We used a machine-learned model to estimate what the named method would give for every value below; these are not calculations or measurements. Some random noise has been added.

ML-r2SCAN | a film of Au(001) on MnP-type NiSi(011) with 5.0 H atoms per square nanometre at the interface (remark: not checked against measurements) | relaxed work of adhesion | 1.6 J/m2
Next is Ti(0001) on bismite-type Bi2O3(-101) with an amount of C equivalent to 0.80 ML where the two meet (remark: not checked against measurements), where ML-r2SCAN puts the interfacial work of separation at about 3.8 J/m².
In the case of the Cu(111)-on-Ni2Si(210) (Co2Si structure) interface carrying 14.5 C atoms per square nanometre (remark: not checked against measurements), the relaxed separation work from ML-r2SCAN is 1.3 J/m2.
Within ML-r2SCAN+rVV10, the relaxed separation work (lower of the values for leaving the impurity on the film or on the substrate) for the Ru(0001)-on-tugarinovite-type MoO2(100) interface carrying C at 0.23 monolayer coverage (remark: this method has passed no lab check, and failed one on pairs that react) comes to 1.60 J/m2.
What does ML-r2SCAN+rVV10 give for the impurity-modified work of separation of TiN(001)/La-ended La2SiO5(010) (X1 oxyorthosilicate structure) with N at a dose of 5.7e14 cm^-2 between film and substrate (remark: this method failed a lab check: a work of adhesion's change between two substrates)? 1.32 J/m².
